{"compound": "Rb2SbScTe4", "space_group": "P2/m", "method": "ML-r2SCAN+rVV10", "conduction-band effective mass [mₑ]": 0.45}